Neural-network predictions for real and hypothetical materials.

* Im-3m V(100) on Pnma CaH2(011): ML-r2SCAN+rVV10 (remark: this method failed a lab check) work of separation 1.66 J/m²
* Pm-3m RuAl(110) on an I4_1/amd HfSiO4(110) substrate, lattice match 2: ML-r2SCAN+rVV10 (remark: this method failed a lab check) work of separation 1.24 J/m²
* R-3m Ge4As2Te7(0001) on a Fd-3m Ca2Ta2O7(100) substrate, lattice match 2: ML-r2SCAN+rVV10 (remark: this method failed a lab check) work of separation 0.37 J/m²
* Fd-3m Si(111) on a R-3m ScSF(0001) substrate: ML-r2SCAN+rVV10 (remark: this method failed a lab check) work of separation 0.77 J/m²
* Immm V3B4(001) on P4/nmm LaOBr(001): ML-r2SCAN+rVV10 (remark: this method failed a lab check) work of separation 0.72 J/m²
* Pnma GeSe(001) on a Fm-3m TbTe(100) substrate: ML-r2SCAN+rVV10 (remark: this method failed a lab check) work of separation 0.85 J/m²
* P6/mmm ThIr5(11-21) on an I4/mmm Mn2Au(110) substrate: ML-r2SCAN+rVV10 (remark: this method failed a lab check) work of separation 4.03 J/m²
* P6_3/mmc C(0001) on a R-3m TlBiS2(0001) substrate: ML-r2SCAN+rVV10 (remark: this method failed a lab check) work of separation 0.23 J/m²